Estimates for ideal, clean interfaces

Formula	Theory	Remark	Separation work [J m⁻²]
Nb₅Se₄(100) [I4/m] deposited on Ru(0001) [P6₃/mmc]	ML-predicted r2SCAN+rVV10	-	2.39
Sb(011̄5) [R3̄m] deposited on Fe(110) [Im3̄m]	ML-predicted r2SCAN+rVV10	-	2.3
NiAl(110) [Pm3̄m] deposited on NiMnSb(111) [F4̄3m]	ML-predicted r2SCAN+rVV10	-	2.91
V₅Si₃(100) [I4/mcm] deposited on BP(110) [F4̄3m]	ML-predicted r2SCAN+rVV10	this method failed a lab check: work of separation	3.21